# ML estimates for known or invented materials

We ran ML-DFT-HSE06 on Po₂Se₄Sn (space group Pnma) and found that its predicted energy gap is 0.7 eV.
We ran ML-DFT-HSE06 on CaGeO₂₄S₆Sn₂ (space group P1) and found that its predicted energy gap is 4.5 eV.
We ran ML-DD-RSH-CAM with spin-orbit coupling on Gd₁₂O₂₀Pb (space group I23) and found that its predicted energy gap is 4.8 eV.
We ran ML-DFT-HSE06 on CrGeO₃ (space group R3c) and found that its predicted energy gap is 3.3 eV.
When Cd₂Hg₂MgSe₅ (space group I-4m2) is calculated with ML-DFT-HSE06, the predicted energy gap is 1.0 eV.
When GaAlTiO5 (space group Pnma) is calculated with ML-GW (G0W0@r2SCAN), the predicted energy gap is 5.7 eV.
We ran ML-HSE06+D3 on Al₂F₆Nb (space group P-3m1) and found that its predicted energy gap is 1.4 eV.
When BrIO₄Ti (space group Pmma) is calculated with ML-DFT-HSE06, the predicted energy gap is 3.2 eV.
When AsInO₄ (space group P2₁/c) is calculated with ML-HSE06+D3, the predicted energy gap is 3.8 eV.
We ran ML-GW (G0W0@r2SCAN) on As₂Ca₂Ge (space group P2₁/c) and found that its predicted energy gap is 1.2 eV.
When H₃₂C₃₃SN₃O₅ (space group P-1) is calculated with ML-DFT-HSE06, the predicted energy gap is 1.8 eV.
We ran ML-DFT-HSE06 on Br₆FeSn (space group C2/m) and found that its predicted energy gap is 1.9 eV.
When La₂(C₄O₄)₂(C₂O₄)·4H₂O (space group P2₁/c) is calculated with ML-DFT-HSE06, the predicted energy gap is 4.2 eV.
We ran ML-DD-RSH-CAM with spin-orbit coupling on In₂Mg₂Se₅ (space group P-3m1) and found that its predicted energy gap is 1.8 eV.
We ran ML-DFT-HSE06 on Au₅Fr₄Rb (space group P4/mmm) and found that its predicted energy gap is 0.9 eV.
We ran ML-DFT-HSE06 on As₄CdSi₂Zn (space group C2/m) and found that its predicted energy gap is 1.0 eV.
When AlAsTe₃ (space group P3m1) is calculated with ML-DFT-HSE06, the predicted energy gap is 0.8 eV.
We ran ML-DFT-HSE06 on AuCuS₂Te₂ (space group Pna2₁) and found that its predicted energy gap is 0.7 eV.
We ran ML-DFT-HSE06 on CuF₁₂MnNa₄Zn₂ (space group Cc) and found that its predicted energy gap is 2.8 eV.
We ran ML-DFT-HSE06 on CeSe₆Tl₂U₂ (space group C2/m) and found that its predicted energy gap is 0.4 eV.
We ran ML-DFT-HSE06 on AuCrHgO₄Sn (space group P2/m) and found that its predicted energy gap is 1.1 eV.
We ran ML-DFT-HSE06 on C₆Cs₂IrKN₆ (space group P2₁/c) and found that its predicted energy gap is 7.0 eV.
When CdGe₈H₁₄O₇ (space group P-1) is calculated with ML-DFT-HSE06, the predicted energy gap is 3.9 eV.
When Mg₂O₃Zn (space group P4/mmm) is calculated with ML-DFT-HSE06, the predicted energy gap is 4.2 eV.